Estimated by a model fitted to DFT

- Ti2AlC(0001) deposited on Pr2O2Te(103): estimated r2SCAN+rVV10 (remark: this method failed a lab check: work of separation) work of separation W_sep 2.15 J m⁻²
- Ba3As2O8(01-12) deposited on ZnAl2O4(110): estimated r2SCAN+rVV10 work of separation W_sep 1.69 J m⁻²
- P6/mmm LaGa2(10-12) on C2/c Li3TaO4(001): estimated r2SCAN+rVV10 (remark: this method failed a lab check: work of separation) work of separation W_sep 1.11 J m⁻²
- β-MoTe2(001) deposited on BaGeF6(11-20): estimated r2SCAN+rVV10 (remark: this method failed a lab check: work of separation) work of separation W_sep 0.18 J m⁻²
- Ag(110) deposited on Sr3Ti2O7(001): estimated r2SCAN+rVV10 (remark: this method failed a lab check: work of separation) work of separation W_sep 0.76 J m⁻²
- Co2Si(101) deposited on hexagonal CdSe(10-10): estimated r2SCAN+rVV10 (remark: this method failed a lab check: work of separation) work of separation W_sep 1.82 J m⁻²
- Rh(110) deposited on TiRu(111): estimated r2SCAN+rVV10 work of separation W_sep 5.79 J m⁻²
- Pnma MgB4(001) on C2/m Al2O3(100): estimated r2SCAN+rVV10 work of separation W_sep 0.89 J m⁻²
- VIr3(110) deposited on Au(111): estimated r2SCAN+rVV10 work of separation W_sep 3.21 J m⁻²
- TiAl(101) deposited on fcc Co(110): estimated r2SCAN+rVV10 work of separation W_sep 4.68 J m⁻²
- K(110) on TaN(001) (rock salt structure): estimated r2SCAN+rVV10 (remark: this method has passed no lab check, and failed one on pairs that react) work of separation W_sep 0.68 J m⁻²
- YIr2(100) deposited on BaSb2O6(10-12): estimated r2SCAN+rVV10 (remark: this method failed a lab check: work of separation) work of separation W_sep 2.98 J m⁻²
- LaMg(100) deposited on Al(100): estimated r2SCAN+rVV10 work of separation W_sep 2.22 J m⁻²
- Fdd2 Ag2O3(010) on P21/c TaON(100): estimated r2SCAN+rVV10 work of separation W_sep 1.91 J m⁻²
- Ag(100) deposited on MgRh2O4(100): estimated r2SCAN+rVV10 (remark: this method failed a lab check: work of separation) work of separation W_sep 1.57 J m⁻²
- TiSb2(110) deposited on V3B2(100): estimated r2SCAN+rVV10 work of separation W_sep 3.23 J m⁻²